Estimated by a model fitted to DFT

Crystal	System	Method	Fermi-level-dependent binding energy at mid-gap [eV]
crystalline InGaZnO4, with Ga and Zn ordered in rows	one Cd atom in place of a host In atom paired with the Hf-on-Ga substitution at nearest-neighbour distance	ML-predicted HSE06	0.44